Estimated by a model fitted to DFT

beta-Ga2O3 (space group C2/m), aluminum atom occupying a gallium site paired with a nitrogen atom at an interstitial site
functional: surrogate HSE06
binding energy with the Fermi level at mid-gap: 0.08 eV